C4H4Ru6S4Zn (space group P212121) / ML-r²SCAN+rVV10 / hole mass: 2.83 m_0
Ga2Ti2O7 (space group C2/c) / ML-HSE06 hybrid DFT / clamped-ion dielectric permittivity ε(∞): 3.70